Co<sub>2</sub>MnO<sub>12</sub>TcY<sub>4</sub> [P3m1, #156] / ML-HSE06 / estimated electronic band gap: 1.8 eV